Neural-network predictions for known or invented materials (not simulated directly):

| Crystal | Symmetry | Theory | B0 [GPa] |
|---|---|---|---|
| Hg2ZnS3 | Cc | ML-r2SCAN | 65 |
| MgGa14Sn | Amm2 | ML-r2SCAN | 56 |
| Ba2RuAuN | P4/mmm | ML-r2SCAN | 68 |
| NaSi3N4 | Imm2 | ML-r²SCAN+rVV10 | 168 |
| NaSi2Ge9HN4O3 | P1 | ML-r2SCAN | 58 |
| Ti4ScTeS2 | P2/m | ML-r2SCAN | 113 |
| V3Mn2Ni | P4/mmm | ML-r2SCAN | 120 |
| FeAlSiO5 | Pnma | ML-r2SCAN | 158 |
| Ca2BiF | Cmcm | ML-r²SCAN+rVV10 | 44 |
| NaCr3Te3 | P63/m | ML-r2SCAN | 24 |
| NiAl2ThO6 | C2/c | ML-r²SCAN+U | 152 |
| Mg5Li2 | Ibam | ML-r2SCAN | 31 |
| NaSi2IrAu | P312 | ML-r2SCAN | 105 |
| GaReO5 | I-4 | ML-r2SCAN | 19 |
| LaRhPtAl5 | Imm2 | ML-r2SCAN | 103 |
| GaBi2 | P41212 | ML-r2SCAN | 30 |
| TiAuZnAl | Pmmm | ML-r2SCAN | 131 |
| Co2OsSe4 | P3m1 | ML-r2SCAN | 61 |
| BaGa2Ge2 | I4/mmm | ML-r2SCAN | 53 |
| Ti2Ni4Al3 | P-3m1 | ML-r2SCAN | 168 |
| LaRuZn2 | Cmcm | ML-r²SCAN+rVV10 | 85 |
| ErMg3As8 | P-1 | ML-r2SCAN | 53 |
| NaInCl2 | P3112 | ML-r²SCAN+rVV10 | 20 |
| Ir6Sb5B2 | P-62m | ML-r2SCAN | 184 |